Estimates from a network trained on simulations for known or invented materials (not first-principles results)

## tetragonal OsRb2OCl5 [I4mm, No. 107]
ML-r2SCAN+rVV10 results
E_form: -1.5 eV per atom